README: all listed values are machine-learned estimates of what the stated method would give and should not be cited as calculations or measurements. Some random noise has been added.

Q: What is the ML-estimated r²SCAN segregation energy (energy change on moving the dopant from inside the semiconductor to its most stable interface site) for Ga on the Si sublattice at the interface that Si(110) forms with LaSn₃ (relaxed from COD 5910073) (remark: an idealized interface)? A: -1.2 eV.
Based on ML-estimated r²SCAN, the segregation energy for one vanadium atom in an interstitial position at the interface of Zr₅Ge₃ (Mn5Si3 type) on SiGe(100) (remark: an idealized interface) is estimated at about -1.8 eV.
Next is the alpha-FeSi₂/Si(100) interface with one As atom in place of a host Si atom (remark: an idealized interface), where ML-estimated r²SCAN puts the dopant segregation energy (positive if the dopant prefers the semiconductor interior to every interface site) at -0.5 eV.
For a system consisting of an interstitial Co atom located at the Si(100)/PtGe₂ boundary (remark: an idealized interface), the ML-estimated r²SCAN energy of segregation (dopant at the optimal interface site minus dopant in the semiconductor) is -2.0 eV.
Question: For an interstitial Pd atom at the SiGe(100) face beneath a layer of Y (remark: an idealized interface), what is the segregation energy (dopant energy at the best interface site minus that inside the semiconductor) in ML-estimated r²SCAN? Answer: about -2.2 eV.
The value we adopt for the ML-estimated r²SCAN segregation energy (dopant energy at the best interface site minus that inside the semiconductor) of an interstitial N atom at an interface site in the Pt₇Cu/Si(110) stack (remark: an idealized interface) is -1.65 eV.
The predicted best-site segregation energy for Sn at a site normally held by Si at an interface site in the ScCu/Si(100) stack (remark: an idealized interface), using ML-estimated r²SCAN, is -0.3 eV.
Question: For a single S atom replacing Si at the interface of SiGe(110) with an overlayer of PtSn₄ (remark: an idealized interface), what is the interfacial segregation energy (energy at the preferred interface site, taking the semiconductor interior as zero) in ML-estimated r²SCAN? Answer: -2.5 eV.
ML-estimated r²SCAN segregation energy per dopant atom for one N atom in an interstitial position placed at the ZrMo₂ (relaxed from COD 1522745)-on-Si(111) interface (remark: an idealized interface): about -2.1 eV.
The entry for the In/Si(110) interface with the Zr_i defect (remark: an idealized interface) records the ML-estimated r²SCAN interface segregation energy (referenced to the dopant inside the semiconductor, negative if the best interface site attracts it) as about -2.02 eV.
